# Approximate values from a learned model for materials that may not exist (not first-principles results)

Calculations on PdSb2O6 (space group Pmn21) (temperature: 300) with ML-r²SCAN yield a mean lattice thermal conductivity with one isotope of each element at 300 K by the Boltzmann equation in r2SCAN of 25.3 W/(m K).